Surrogate-model predictions

estimated r²SCAN+rVV10 predicts that Fm-3m ScB12(110) on P63/mmc Ti2AlC(0001) has an interface separation energy of 5.61 J/m2.

estimated r²SCAN+rVV10 gives a Hf₂Ge(101)/lithium tantalate (112̄0) stack (remark: this method failed a lab check: work of separation) an interface separation energy of 1.9 J/m2.

estimated r²SCAN+rVV10 gives a magnesium titanate (011̄2)/ferroelectric orthorhombic hafnium oxide (110) stack an interface separation energy of 2.21 J/m2.

estimated r²SCAN+rVV10 gives a trivanadium silicide (110)/indium antimonide (110) stack (remark: this method failed a lab check: work of separation) an interface separation energy of 2.94 J/m2.